Estimates for ideal, clean interfaces

Crystal, Functional, Remark, Ideal work of separation [J/m²]
Sr3SiO5(110) covered by NbSe3(001), ML-r²SCAN+rVV10, this method failed a lab check: work of separation, 0.74